Surrogate-model predictions for materials that may not exist (not calculations)

When Co₂HgCl₄ (space group I4̄2m, #121) is calculated with ML-r²SCAN+rVV10, the effective mass of holes is 4.5 mₑ.
We ran ML-r²SCAN+U on RaLaCoMnO₆ (space group Cm, #8) and found that its effective mass of holes is 1.00 mₑ.
We ran ML-r²SCAN+rVV10 on RaCa4Te5 (space group C2/m) and found that its effective mass of holes is 0.65 mₑ.
We ran ML-DFT (r2SCAN) on ordered Mg₀.₇₅Zn₀.₂₅O (space group Cm, #8) and found that its effective mass of holes is 2.89 mₑ.
We ran ML-r²SCAN+U on Pu₂SnP₃O₁₂ (space group Cc, #9) and found that its effective mass of holes is 15.0 mₑ.
We ran ML-DFT (r2SCAN) on Na6U3Pa3SiO20 (space group C2/c) and found that its effective mass of holes is 48 mₑ.
We ran ML-r²SCAN+rVV10 on CsLiH6Se2S2 (space group P1) and found that its effective mass of holes is 3.13 mₑ.
We ran ML-r²SCAN+rVV10 on K4PbGe2Te6 (space group C2) and found that its effective mass of holes is 1.46 mₑ.
When Cs₂InAlTe₄ (space group C2, #5) is calculated with ML-r²SCAN+rVV10, the effective mass of holes is 1.15 mₑ.
We ran ML-r²SCAN+rVV10 on CsAlAs₂Se₃S₄ (space group C2, #5) and found that its effective mass of holes is 2.00 mₑ.
When NaRb₃Be₂Cl₈ (space group P3̄m1, #164) is calculated with ML-r²SCAN+rVV10, the effective mass of holes is 5.4 mₑ.
When V₃AsO₉ (space group Cc, #9) is calculated with ML-DFT (r2SCAN), the effective mass of holes is 5.8 mₑ.
We ran ML-r²SCAN+rVV10 on Cs₂ZrTe₃O₁₂ (space group P1̄, #2) and found that its effective mass of holes is 3.9 mₑ.
We ran ML-r²SCAN+rVV10 on KTaBr₃I₃ (space group R3m, #160) and found that its effective mass of holes is 1.11 mₑ.
When Ba2InTe4 (space group P-1) is calculated with ML-r²SCAN+rVV10, the effective mass of holes is 1.26 mₑ.
We ran ML-DFT (r2SCAN) on perovskite CaPbO₃ and found that its effective mass of holes is 1.76 mₑ.
We ran ML-r²SCAN+rVV10 on K₃Ca₆Bi₅I₁₈ (space group C2, #5) and found that its effective mass of holes is 2.33 mₑ.
When Ta₃VAs₂O₁₅ (space group Pnma, #62) is calculated with ML-r²SCAN+U, the effective mass of holes is 6.1 mₑ.
When C7H9CuF4O4Se2 (space group P-1) is calculated with ML-r²SCAN+rVV10, the effective mass of holes is 8.4 mₑ.
We ran ML-r²SCAN+rVV10 on C19H16S (space group Cc) and found that its effective mass of holes is 9.1 mₑ.
We ran ML-r²SCAN+rVV10 on Sb₅H₈BrAs₃ (space group C2/m, #12) and found that its effective mass of holes is 0.57 mₑ.
We ran ML-r²SCAN+U on Ca4FeNbO8 (space group P4/nbm) and found that its effective mass of holes is 2.62 mₑ.
We ran ML-DFT (r2SCAN) on SrLa₂O₄ (space group Cmcm, #63) and found that its effective mass of holes is 3.3 mₑ.
We ran ML-r²SCAN+rVV10 on BeAl₁₅Hf₇O₃₆(AsO₄) (space group P1, #1) and found that its effective mass of holes is 8.7 mₑ.
When Ca2MnTe3 (space group C2) is calculated with ML-r²SCAN+rVV10, the effective mass of holes is 1.81 mₑ.
We ran ML-r²SCAN+rVV10 on C₁₅H₂₃InSi (space group P1̄, #2) and found that its effective mass of holes is 7.2 mₑ.
When K₃Lu(PO₄)₂ (space group P3̄, #147) is calculated with ML-DFT (r2SCAN), the effective mass of holes is 10.4 mₑ.
When SrO₂ (space group C2/c, #15) is calculated with ML-DFT (r2SCAN), the effective mass of holes is 3.10 mₑ.
When TaSe₂F₆ (space group P1̄, #2) is calculated with ML-r²SCAN+rVV10, the effective mass of holes is 2.40 mₑ.
When Li3MnSbO6 (space group C2) is calculated with ML-r²SCAN+U, the effective mass of holes is 5.3 mₑ.
We ran ML-DFT (r2SCAN) on Na2WO2F4 (space group P21/c) and found that its effective mass of holes is 16.2 mₑ.
When Sr₅GeSe₆ (space group Cm, #8) is calculated with ML-r²SCAN+rVV10, the effective mass of holes is 2.33 mₑ.